# Learned estimates of DFT results for materials that may not exist (not calculations)

We ran ML-r2SCAN meta-GGA on Ti2Fe2RhIrAl2 in P-4m2 and found that its Pugh's ductility index (B/G) is 1.57.
We ran ML-r2SCAN meta-GGA on CoLa3Si3 in C2/m and found that its Pugh's ductility index (B/G) is 1.67.
We ran ML-r²SCAN+rVV10 on PdIrS4 in P2/m and found that its Pugh's ductility index (B/G) is 1.87.
When RhPt10Cu4Zn15 in P4/mbm is calculated with ML-r2SCAN meta-GGA, the Pugh's ductility index (B/G) is 3.06.
When PaNpNa6S8 in I41/amd is calculated with ML-r2SCAN meta-GGA, the Pugh's ductility index (B/G) is 1.70.
We ran ML-r2SCAN meta-GGA on ZnRhMn2 in I4/mmm and found that its Pugh's ductility index (B/G) is 2.02.
We ran ML-r²SCAN+rVV10 on Ba3SnTe5 in P63 and found that its Pugh's ductility index (B/G) is 1.89.
When SnRh6Sc in P4/mmm is calculated with ML-r2SCAN meta-GGA, the Pugh's ductility index (B/G) is 2.29.
When Ti5Ga6Ge2Mo in Cmm2 is calculated with ML-r2SCAN meta-GGA, the Pugh's ductility index (B/G) is 1.60.
We ran ML-r2SCAN meta-GGA on AgSmSb2 in P4/nmm and found that its Pugh's ductility index (B/G) is 2.04.
When K2VO8P2 in P21/c is calculated with ML-r²SCAN+U, the Pugh's ductility index (B/G) is 1.71.
When AgTiY6P2SeS5 in C2/m is calculated with ML-r²SCAN+rVV10, the Pugh's ductility index (B/G) is 1.75.
When LuNi2Al3 in P6/mmm is calculated with ML-r2SCAN meta-GGA, the Pugh's ductility index (B/G) is 1.53.
When GdHg in Pm-3m is calculated with ML-r2SCAN meta-GGA, the Pugh's ductility index (B/G) is 2.70.
When Cs2PoI6 in Fm-3m is calculated with ML-r²SCAN+rVV10, the Pugh's ductility index (B/G) is 1.85.
When Pd5Mg2In in Pmm2 is calculated with ML-r2SCAN meta-GGA, the Pugh's ductility index (B/G) is 2.87.
We ran ML-r²SCAN+rVV10 on Ba8Pd3As in R-3m and found that its Pugh's ductility index (B/G) is 2.39.
When Si4Ru4W in Pmna is calculated with ML-r2SCAN meta-GGA, the Pugh's ductility index (B/G) is 2.21.
We ran ML-r2SCAN meta-GGA on MnCoRu14 in P4/mmm and found that its Pugh's ductility index (B/G) is 1.65.
When La4MnAl in C2/c is calculated with ML-r2SCAN meta-GGA, the Pugh's ductility index (B/G) is 2.06.
When AuRhSr2N in P4/mmm is calculated with ML-r2SCAN meta-GGA, the Pugh's ductility index (B/G) is 2.04.
We ran ML-r2SCAN meta-GGA on In3PtSr3 in C2/m and found that its Pugh's ductility index (B/G) is 2.29.
When Ru6Pd6CuZn3 in Pmma is calculated with ML-r2SCAN meta-GGA, the Pugh's ductility index (B/G) is 2.53.
When Zn3AgTi2 in P63/mmc is calculated with ML-r2SCAN meta-GGA, the Pugh's ductility index (B/G) is 1.85.